At the ML model of the study of adsorption in HSE06 (starting from r²SCAN's structures) level, the (10-10) surface plane of La2Pt4InSn [#164] shows a hybrid-DFT (HSE06) adsorption energy for *Cl of -2.01 eV. According to an ML model of the study of adsorption in HSE06 (starting from r²SCAN's structures), the (100) surface plane of Ca3InO [#221] has a hybrid-DFT (HSE06) adsorption energy for *H of -0.77 eV. According to an ML model of the study of adsorption in HSE06 (starting from r²SCAN's structures), the (010) surface plane of Cu2S4O13 [#2] has a ΔE_ads(H2O) at the HSE06 level of -0.80 eV. At the ML model of the study of adsorption in HSE06+D4 (starting from r²SCAN's structures) level, the (001) surface plane of Mg3Pd4In [#139] shows an O adsorption energy (HSE06+D4) of 0.15 eV. At the ML-BEEF-vdW, on RPBE's structures level, the (11-20) surface plane of Li3In3Ge2 [#193] shows a BEEF-vdW hydrogen adsorption energy E_ads of 0.09 eV. According to ML-DFT (r2SCAN), the (110) surface plane of Sc11Ti6Nb33Sn24Ge [#8] has an oxygen adsorption energy calculated with the r²SCAN functional of -2.97 eV. According to ML-RPBE, the (010) surface plane of Pd3Bi [#59] has a sulfur adsorption energy calculated with the RPBE functional of -0.73 eV. At the ML-RPBE level, the (20-1) surface plane of ZrNbMn4 [#12] shows an oxygen adsorption energy calculated with the RPBE functional of -2.17 eV. According to ML-RPBE, the (211) surface plane of Hf3Ga3Ir2Rh4 [#115] has a ΔE_OH* (RPBE) of -1.16 eV. According to ML-RPBE, the (131) surface plane of YNiGe3 [#65] has a ΔE_CH3* (RPBE) of 0.80 eV. At the ML-RPBE level, the (001) surface plane of CsGdHfO4 [#113] shows a hydrogen adsorption energy calculated with the RPBE functional of 0.98 eV. At the ML-DFT (r2SCAN) level, the (11-21) surface plane of ZnRh5Te [#189] shows a H2O adsorption energy (r2SCAN) of -0.56 eV.